Estimates, from a fitted model

# ML-estimated thermal conductivity k [W/(m K)]; ML-estimated incompressibility [GPa]
In3Mg8Ge = 34, 45
Ag2CsBr3 (#62) = 0.16, 12
Al23Ru4 = 17, 120
ZnFeP = 7.5, 120
ordered Ba0.8Ca0.2O = 1.5, 80
Cu0.8722Li0.0088Ga5.544Se7.575 = 2.6, 47
HfSbRu = 10, 160
AgPrGe = 1.9, 80
Cs2BaSe2 = 0.8, 18
PCd = 2.3, 66
Ag3SnAs7 = 1.0, 62
Sb0.32As0.68 = 6.0, 47
In2SrSe4 = 1.1, 33
Ag5RbTe3 = 0.19, 35
SbI3F8 = 1.0, 15
ReNd3AlO8 = 2.0, 160
MgCe6Te2 = 1.8, 39
BaEuAgP2 = 1.8, 49
TmRuSb0.99Ge0.01 = 11, 120
NdAl1.1Te0.9 = 13, 59
MgSi0.95Ge0.05N2Yb0.02O0.03 = 16, 180
K0.25Rb0.75Cl = 2.0, 17
Cr4TlSb3Se11 = 0.9, 46
Ba0.387Eu0.5134Sm0.0906TiO2.95 = 2.3, 160
Al1.977Fe0.028Si0.985Ge0.01O5 = 8, 170
MoH2O2 = 8, 68
Y2Si2S7 = 1.9, 51
Li2KP (#59) = 3.7, 23
Cr4Zn2Tm2S11 = 1.6, 90
Cs2TeBr4.01Cl1.99 = 0.38, 13
BiCoS = 3.3, 100
AgRbS = 0.8, 26